Surrogate-model predictions

According to ML-estimated r²SCAN+rVV10, Na2S (110) [Fm-3m] covered by CuGaSe2 (110) [I-42d] has a work per unit area to separate the interface into two free surfaces of 0.57 J m⁻².
At the ML-estimated r²SCAN+rVV10 level, PdCu3 (110) [Pm-3m] covered by LuRh2 (111) [Fd-3m] shows a work per unit area to separate the interface into two free surfaces of 3.64 J m⁻².
According to ML-estimated r²SCAN+rVV10, Bi2Se3 (0001) [R-3m] covered by ZrS3 (001) [P21/m] has a work per unit area to separate the interface into two free surfaces of 0.27 J m⁻².
According to ML-estimated r²SCAN+rVV10, Dy2O2Te (102) [I4/mmm] covered by CuSbS2 (100) [Pnma] has a work per unit area to separate the interface into two free surfaces of 0.83 J m⁻².
According to ML-estimated r²SCAN+rVV10, Ge (100) [Fd-3m] covered by AlP (110) [F-43m] has a work per unit area to separate the interface into two free surfaces of 1.4 J m⁻².
According to ML-estimated r²SCAN+rVV10, SrTl (100) [Pm-3m] covered by PtCoO2 (01-12) [R-3m] has a work per unit area to separate the interface into two free surfaces of 2.36 J m⁻².
According to ML-estimated r²SCAN+rVV10, TmNiSb (110) [F-43m] covered by Au (111) [Fm-3m] (remark: this method failed a lab check: work of separation) has a work per unit area to separate the interface into two free surfaces of 2.16 J m⁻².
According to ML-estimated r²SCAN+rVV10, ZnRh2O4 (100) [Fd-3m] covered by Cr3Si (100) [Pm-3n] (remark: this method failed a lab check: work of separation) has a work per unit area to separate the interface into two free surfaces of 4.69 J m⁻².